According to ML-r2SCAN+rVV10 with HSE06 band edges, F_Se in monoclinic ZrSe₃ (zirconium selenide) [P2₁/m] (at the chemical potential limit most favorable to the defect) (remark: further charges may be stable) has an E_form at the VBM (q = 0) of 1.7 eV.
At the ML-r2SCAN meta-GGA level, orthorhombic intermetallic Y₂InTa₂ [C222₁] shows a mean atomic volume of 24 A^3/atom.
According to ML-r2SCAN+U and HSE06, rhombohedral Mg₉Bi₄Sb₂O₂₁ [R3m] has a birefringence magnitude of 0.06.
According to ML-r2SCAN+rVV10, orthorhombic C₃H₅Cl₃O₂ [Pna2₁] has a density-of-states mass of conduction electrons of 7 m₀.